Estimated by a model fitted to DFT

When Pm-3m HfRu(111) on Fm-3m CdF2(111) is calculated with surrogate r2SCAN+rVV10 (remark: this method failed a lab check: work of separation), the work of separation W_sep is 1.81 J/m2.

We ran surrogate r2SCAN+rVV10 on Ag(111)/PtGeSe(010) (remark: this method failed a lab check: work of separation) and found that its work of separation W_sep is 1.28 J/m2.

We ran surrogate r2SCAN+rVV10 on Bi(0001) on TaSi2(0001) (C40 structure) (remark: this method has passed no lab check, and failed one on pairs that react) and found that its work of separation W_sep is 1.23 J/m2.

When NbSb2(10-1)/Sc2O2S(0001) is calculated with surrogate r2SCAN+rVV10 (remark: this method failed a lab check: work of separation), the work of separation W_sep is 0.29 J/m2.

We ran surrogate r2SCAN+rVV10 on I4/mmm TiH2(101) on I-42d CuGaSe2(101) (remark: this method failed a lab check: work of separation) and found that its work of separation W_sep is 1 J/m2.

When Pm-3m LuMg(100) on R-3c InF3(10-14) is calculated with surrogate r2SCAN+rVV10 (remark: this method failed a lab check: work of separation), the work of separation W_sep is 4.98 J/m2.

When BaMg2Sb2(0001)/SrF2(111) is calculated with surrogate r2SCAN+rVV10, the work of separation W_sep is 0.59 J/m2.

When P-3m1 SrMg2Bi2(0001) on F-43m InP(110) is calculated with surrogate r2SCAN+rVV10, the work of separation W_sep is 0.85 J/m2.

When TaB(010)/ScAs(100) is calculated with surrogate r2SCAN+rVV10, the work of separation W_sep is 2.88 J/m2.

We ran surrogate r2SCAN+rVV10 on P42/mnm RuO2(110) on Fm-3m ThN(100) and found that its work of separation W_sep is 4.51 J/m2.

When P63mc CdSe(10-10) on P63mc CuI(10-10) is calculated with surrogate r2SCAN+rVV10, the work of separation W_sep is 0.65 J/m2.

When 4H SiC(10-10)/Cu2O(111) is calculated with surrogate r2SCAN+rVV10, the work of separation W_sep is 2.67 J/m2.

We ran surrogate r2SCAN+rVV10 on Im-3m W(100) on I-42d CuBS2(103) (remark: this method failed a lab check: work of separation) and found that its work of separation W_sep is 2.87 J/m2.

We ran surrogate r2SCAN+rVV10 on Ni2Si(100)/BaAg5(10-10) and found that its work of separation W_sep is 2.37 J/m2.

We ran surrogate r2SCAN+rVV10 on P63/mmc NbSe2(0001) on R-3 CaSnF6(01-12) (remark: this method failed a lab check: work of separation) and found that its work of separation W_sep is 0.14 J/m2.

When I-42d AgGaS2(110) on P-3m1 Tm2O2S(0001) is calculated with surrogate r2SCAN+rVV10, the work of separation W_sep is 0.65 J/m2.